Values estimated by a neural network for known or invented materials (not simulated directly).

When monoclinic MoCaN2 (P21/m) is calculated with ML-DFT-r2SCAN, the density is 5.65 g/cm³.